Estimated by a model fitted to DFT

rutile GeO2 (space group P42/mnm), Te on the O sublattice directly beside H at an interstitial site / ML-HSE06 (remark: shallow levels aren't counted) / +3/+1 level relative to the VBM 0.92 eV
cubic Y2O3 (space group Ia-3), V_O defect in the first coordination shell of substitutional Cl on the O site / surrogate HSE06 (remark: shallow levels aren't counted) / location of ε(-1/-2) above the valence band edge 5.61 eV
h-BN (space group P63/mmc), Ge on B's site next to interstitial vanadium (V, which isn't a vacancy) / ML-predicted HSE (remark: shallow levels aren't counted) / ε(2+/3+) − E_v 0.93 eV
4H-SiC, N interstitial beside Co replacing a Si atom / surrogate HSE06 (remark: shallow levels aren't counted) / ε(0/-1) above the valence band maximum 1.64 eV
rutile SnO2, B_Sn substitutional defect and Sc substituting for Sn side by side / estimated HSE06 (remark: shallow levels aren't counted) / energy of the -1/-2 transition above the valence band top 1.69 eV
zinc-blende SiGe (space group F-43m), complex of magnesium in place of one silicon atom and a Mn_i interstitial, an ordered alloy / ML-estimated HSE06 (remark: shallow levels aren't counted) / location of ε(0/-1) above the valence band edge 0.75 eV
bixbyite In2O3, one Ta atom in place of a host In atom immediately neighbouring Te substituting for O / ML-HSE06 (remark: shallow levels aren't counted) / +4/+2 level relative to the VBM 0.75 eV
zinc-blende GaAs, complex of the As-on-Ga substitution and one In atom in place of a host Ga atom at nearest-neighbour separation / estimated HSE06 (remark: shallow levels aren't counted) / transition level above valence band (+1/0) 0.81 eV